The numbers that follow are not calculations or measurements: all are machine-learned estimates of what the specified method would give. Some random noise has been added.

Using ML-predicted HSE06 hybrid DFT, we find that the trap binding energy (last interstitial only, all species neutral, positive if trapped) for the defect in diamond-cubic Ge (Fd-3m) made by adding a single Ag interstitial to a single In4V defect is 1.5 eV.
For Sb on a host lattice site located at the SiGe(100)/Lu (hcp) boundary (remark: an idealized interface), the interface segregation energy (lowest-energy interface site minus semiconductor bulk site) expected from ML-predicted r2SCAN meta-GGA is -1.2 eV.
ML-predicted r2SCAN meta-GGA | an interstitial H atom at the interface between Y₂In and Si(111) (remark: an idealized interface) | energy of segregation (dopant at the optimal interface site minus dopant in the semiconductor) | -1.1 eV
The ML-predicted r2SCAN meta-GGA result for the dopant segregation energy of In occupying one Si site in the interfacial region of ZrC/Si(111) (remark: an idealized interface) is -1.4 eV.
Method: ML-predicted r2SCAN meta-GGA; property: interfacial segregation energy; structure: an extra Cr atom between lattice sites at the plane of contact between Al₂O₃ and Si(100) (remark: an idealized interface; a learned potential made the glass); value: -0.2 eV.
Evaluating the complex binding energy for neutral pair from neutral constituents (energy cost of separating the pair) for cadmium substituting for cerium complexed with sodium substituting for cerium in fluorite ceria with ML-predicted HSE06 hybrid DFT gives 0.31 eV.
